{"formula": "amorphous SiO2–HfO2 dielectric stack incorporating a layer of C–Bi–O with cation fractions of 75% C and 25% Bi", "xc": "ML-DFT (r2SCAN)", "remark": "a learned potential made the glass; this method failed a lab check; the HfO2 is largely crystalline", "threshold shift [V]": -0.77}
{"formula": "amorphous SiO2–HfO2 dielectric stack incorporating a layer of Sr–Th–O with cation fractions of 75% Sr and 25% Th", "xc": "ML-DFT (r2SCAN)", "remark": "a learned potential made the glass; this method failed a lab check; the HfO2 is largely crystalline", "threshold shift [V]": -0.98}
{"formula": "amorphous SiO2–HfO2 dielectric stack incorporating a layer of Ce–Be–O with cation fractions of 75% Ce and 25% Be", "xc": "ML-DFT (r2SCAN)", "remark": "a learned potential made the glass; this method failed a lab check; the HfO2 is largely crystalline", "threshold shift [V]": -0.42}
{"formula": "amorphous SiO2/HfO2 with an oxide layer of 75% Pm and 25% Pb", "xc": "ML-DFT (r2SCAN)", "remark": "a learned potential made the glass; this method failed a lab check; the HfO2 is largely crystalline", "threshold shift [V]": -0.67}
{"formula": "amorphous SiO2–HfO2 dielectric stack incorporating a layer of Zr–Mo–O with cation fractions of 75% Zr and 25% Mo", "xc": "ML-DFT (r2SCAN)", "remark": "a learned potential made the glass; this method failed a lab check; the HfO2 is largely crystalline", "threshold shift [V]": -0.14}
{"formula": "amorphous SiO2–HfO2 dielectric stack incorporating a layer of Cs–Ta–O with cation fractions of 75% Cs and 25% Ta", "xc": "ML-DFT (r2SCAN)", "remark": "a learned potential made the glass; this method failed a lab check; the HfO2 is largely crystalline", "threshold shift [V]": -1.68}
{"formula": "a-SiO2/NbO_x/a-HfO2 (10.9×10¹⁴ Nb atoms/cm² in the interlayer)", "xc": "ML-DFT (r2SCAN)", "remark": "a learned potential made the glass; this method failed a lab check; the HfO2 is largely crystalline", "threshold shift [V]": -0.24}
{"formula": "amorphous SiO2–HfO2 dielectric stack incorporating a layer of Ge–Tm–O with cation fractions of 50% Ge and 50% Tm", "xc": "ML-DFT (r2SCAN)", "remark": "a learned potential made the glass; this method failed a lab check; the HfO2 is largely crystalline", "threshold shift [V]": -0.13}